Machine-learning estimates, not calculations

* corundum Al2O3, interstitial As diffusion, charge state +1: ML-estimated HSE06 hybrid DFT migration barrier 2.18 eV
* rhombohedral LiTaO3, interstitial Au diffusion, charge state +3: ML-HSE06 hybrid DFT migration barrier 1.86 eV
* Te1 Zn1, interstitial C diffusion, charge state 0: ML-estimated HSE06 hybrid DFT migration barrier 0.78 eV
* zircon-type ZrSiO4, interstitial Fe diffusion, charge state +2: ML-estimated r2SCAN meta-GGA migration barrier 0.5 eV
* ordered ferroelectric Hf0.5Zr0.5O2, interstitial Te diffusion, charge state 0: ML-predicted r2SCAN meta-GGA migration barrier 1.02 eV
* Ge, diffusion of the Hf_Ge-V_Ge complex, charge state +1: ML-estimated r2SCAN meta-GGA migration barrier 1.79 eV
* wurtzite BeO, interstitial Ti diffusion, charge state +2: surrogate HSE06 hybrid DFT migration barrier 1.67 eV
* monoclinic ZrO2, interstitial Ni diffusion, charge state +1: surrogate HSE06 hybrid DFT migration barrier 2.49 eV